| formula | space group | method | direct optical absorption coefficient α at λ = 589 nm [per μm] |
|---|---|---|---|
| PbZnSrF6 | P312, #149 | ML-r²SCAN+U shifted to the HSE06 gap | 0 |